Rough figures, taken from calculations and perturbed at random.

With approximate HSE, the pair binding energy for neutral defects (energy released on pairing) for Zn_{Al}-Li_{Al} in 2H-aluminium nitride is 0.2 eV.
Approximate HSE pair binding energy for neutral defects (energy released on pairing) for N on O's site next to a vacancy of O in HfSiO4 (I41/amd): 1.4 eV.
The approximate HSE number for the pair binding energy for neutral defects (energy released on pairing) of Sb_{Si}-Sb_{Si} in diamond cubic elemental silicon (Fd-3m, cubic) is -0.17 eV.
The approximate HSE pair binding energy for neutral defects (energy released on pairing) for N on O's site next to N on O's site in cubic Y2O3 (Ia-3) is about 0.9 eV.
The value we adopt for the approximate HSE pair binding energy for neutral defects (energy released on pairing) of Ca on Ga's site next to Si on Ga's site in beta-Ga2O3 (C2/m) is 3.82 eV.
The pair binding energy for neutral defects (energy released on pairing) for H_{i}-O_{P} in zinc-blende indium monophosphide (F-43m, cubic) (remark: O_P–H_i(0) has rearranged away from the named sites), according to approximate HSE, is 1.5 eV.
For Li_{i}-Li_{Zn} in wurtzite zinc monoxide (P63mc, hexagonal) (remark: a level of Li_Zn(0) may be missing; Li_Zn probably holds its hole too weakly here), the pair binding energy for neutral defects (energy released on pairing) at the approximate HSE level of theory is 3.18 eV.
The entry for Li_{i}-C_{Si} in α-quartz silicon(IV) oxide (P3221, trigonal) (remark: C_Si–Li_i can rearrange into a lower defect) records the approximate HSE pair binding energy for neutral defects (energy released on pairing) as about 1.72 eV.
As for Cl on O's site next to N on O's site in β-Ga2O3 (C2/m), the pair binding energy for neutral defects (energy released on pairing) with approximate HSE comes out at about 3.1 eV.
The approximate HSE result for the pair binding energy for neutral defects (energy released on pairing) of K_{i}-Zr_{Si} in alpha-quartz silicon(IV) oxide is about 1.6 eV.
Checked the approximate HSE pair binding energy for neutral defects (energy released on pairing) for Nb_{Sn}-N_{O} in rutile tin(IV) oxide and got 1.38 eV.
In this work, the pair binding energy for neutral defects (energy released on pairing) for H_{i}-Te_{P} in zinc-blende gallium monophosphide at the approximate HSE level is 1.84 eV.
Approximate HSE | As_{N}-As_{N} in wurtzite gallium mononitride (P63mc, hexagonal) | pair binding energy for neutral defects (energy released on pairing) | about -0.4 eV
Checked the approximate HSE pair binding energy for neutral defects (energy released on pairing) for Zr_{Y}-Si_{Y} in cubic yttrium sesquioxide and got about 1.71 eV.
Approximate HSE predicts the pair binding energy for neutral defects (energy released on pairing) for Zn_{Ga}-Si_{As} in zinc-blende gallium monoarsenide to be 0.0 eV.
